Estimated by a model fitted to DFT

| Crystal | Functional | Work per unit area to separate the interface into two free surfaces [J/m²] |
|---|---|---|
| NiB(010) on an IrO2(110) substrate | estimated r²SCAN+rVV10 | 1.78 |